Estimates, from a fitted model

# ML-estimated band gap [electron volts]; ML-estimated total thermal conductivity [W/mK]; ML-estimated formation enthalpy per atom [eV/atom]; ML-estimated high-frequency dielectric constant; ML-estimated melting point [K]
strontium iron nitride Sr₂FeN₂ is 0.9 3.38 -0.72 6.7 1443
Rb2Hf2Hg3S8 is 2.5 0.55 -1.11 5.4 1104
C₉H₀.₂₂F₇.₇₈S (#14) is 3.5 1.84 -0.83 2.61 476
cesium copper hydride Cs₃Cu₂H₅ (#62) is 3.3 1.45 -0.19 3.36 633
Ge₀.₉₅Sn₀.₀₅Sb₂Te₄ is 0.39 0.71 -0.17 47.7 800
MnZnAsSe₃ (#15) is 1.6 1.28 -0.57 7.8 1049
Na0.5GePb1.715Cd0.035S4 is 2.1 0.61 -0.59 7.3 1016
cesium aluminum tungsten oxide CsAl₀.₃₂W₁.₆₈O₆ is 3.5 1.51 -2.38 3.93 1276
CdAgAsS₄ (#33) is 2.1 0.77 -0.30 6.3 830
CsCu₂PCl₂O₃ is 4.2 0.75 -1.71 2.78 802
Rb6K3ZnBi3F20 is 4.7 0.65 -2.71 2.29 980
YTlSe2 is 1.5 1.19 -1.53 7.7 1538
GaSb₀.₉₃Bi₀.₀₇ (#216) is 0.51 10.9 -0.20 15.4 889
Y3Al5N8 is 4.1 6.3 -1.71 5.0 2188
dysprosium bismuth oxide DyBiO₃ is 2.9 1.49 -2.53 5.1 1690
NaAgGa₂GeS₆ is 3.0 0.73 -0.79 4.96 1041
Nd₃AsS₅I₂ is 2.2 0.74 -1.67 6.2 1342
KAg2AuI10O28 is 2.4 1.00 -0.41 4.14 648
AsSBr is 2.4 1.39 -0.34 6.5 473
AsS₀.₆Se₀.₄ (#14) is 2.0 1.14 -0.16 7.6 571
rubidium gallium cobalt selenide Rb₂Ga₃CoSe₆ is 1.6 1.01 -0.94 5.1 1105
sodium silver antimonide NaAg₂Sb is 0.60 8.6 -0.20 13.1 901
mercury tin lead oxide Hg₁.₈Sn₀.₂PbO₄ is 1.9 1.64 -0.81 5.8 1030
Mn0.8Cd0.2GeN2 is 2.5 8.8 -0.34 5.6 1605